Machine-learning estimates for known or invented materials.

[ML-r²SCAN with hybrid band edges] amorphous Ti0.6Ge0.4O2–ML WS2 interface (remark: a learned potential made the glass; this method failed a lab check): CBM of Ti0.6Ge0.4O2 relative to WS2 = 0.5 eV